These calculated values have been blurred a little, so none is exact.

The predicted activation barrier for 3D migration (upper bound) for diffusion of interstitial B in bulk 2H-tungsten diselenide (1- charge state), using approximate r²SCAN, is about 2.7 eV.
The approximate r²SCAN result for the upper limit of the migration energy within the (1 0 0) plane of diffusion of interstitial He in orthorhombic disilicon dinitride oxide (neutral charge state) is about 2.6 eV.
The approximate r²SCAN functional places the activation barrier for 3D migration (upper bound) for diffusion of interstitial Pd in rutile titania (2+ charge state) at 1.0 eV.
Based on approximate r²SCAN, the upper limit of the migration energy within the (2 0 -1) plane for Br migration by the interstitial mechanism in Al2O3 (C2/m, θ-phase, charge -1) (remark: In r2SCAN a form with the displaced host atom further from the guest, or the host further rearranged, lies up to 0.5 eV below the lowest compact form) is estimated at about 3.20 eV.
At the approximate r²SCAN level, the activation barrier for 3D migration (upper bound) for diffusion of interstitial Cr in orthorhombic yttrium trifluoride (3+ charge state, unpaired electrons: 3) (remark: The lowest form's or the saddle's largest moves, in the smaller cell and then in HSE06, add up to over 0.8 Å, so HSE06's value is less sure) is 2.9 eV.
Result for As migration by the interstitial mechanism in La2O3 (P-3m1, hexagonal, charge +3) (remark: The lowest form's or the saddle's largest moves, in the smaller cell and then in HSE06, add up to over 0.8 Å, so HSE06's value is less sure), approximate r²SCAN level, activation barrier for 3D migration (upper bound): 2.9 eV.
Approximate r²SCAN predicts the upper limit of the migration energy within the (1 0 0) plane for diffusion of Hf-site Sn via Hf vacancies in monoclinic hafnium dioxide (4- charge state) to be about 3.25 eV.
For a system consisting of diffusion of interstitial Al in rutile titania (3+ charge state), the approximate r²SCAN activation barrier for 3D migration (upper bound) is 1.67 eV.
Density functional theory with approximate r²SCAN puts the activation barrier for 3D migration (upper bound) for N migration by the interstitial mechanism in ZrO2 (P21/c, monoclinic, charge -3) (remark: The r2SCAN search in 96 sites also met a path whose top is at only about 1.2 eV) at 2.2 eV.
What does approximate r²SCAN give for the activation barrier for 3D migration (upper bound) of diffusion of interstitial Ni in bulk 2H-tungsten diselenide (neutral charge state)? 2.68 eV.
With the approximate r²SCAN functional, the activation barrier for 3D migration (upper bound) for diffusion of interstitial Cl in α-quartz germanium oxide (1+ charge state) works out to about 1.45 eV.
The upper limit of the migration energy within the (0 0 1) plane that approximate r²SCAN assigns to diffusion of Ga-site Sc via Ga vacancies in β-gallia (3- charge state) (remark: r2SCAN's barrier changed by -0.47 eV from the smaller supercell to the larger, so it may not be converged in the cell's size) is about 2.94 eV.
For the activation barrier for 3D migration (upper bound) for diffusion of O-site F via O vacancies in wurtzite zinc(II) oxide (3+ charge state) (remark: The guest and the vacancy have formal charges of one sign, so they may repel, and be kept together only by the definition; The lowest form's or the saddle's largest moves, in the smaller cell and then in HSE06, add up to over 0.8 Å, so HSE06's value is less sure), the approximate r²SCAN value is 1.50 eV.
For reference, the approximate r²SCAN upper limit of the migration energy within the (2 0 -1) plane for diffusion of interstitial La in θ-aluminium oxide (3+ charge state) is about 2.34 eV.
What does approximate r²SCAN give for the activation barrier for 3D migration (upper bound) of diffusion of interstitial Pt in monoclinic zirconium oxide (neutral charge state) (remark: The lowest form's or the saddle's largest moves, in the smaller cell and then in HSE06, add up to over 0.8 Å, so HSE06's value is less sure)? 3.2 eV.
For reference, the approximate r²SCAN activation barrier for 3D migration (upper bound) for diffusion of interstitial W in ordered crystalline IGZO (6+ charge state) (remark: In r2SCAN a form with the displaced host atom further from the guest, or the host further rearranged, lies up to 2.0 eV below the lowest compact form) is 2.91 eV.
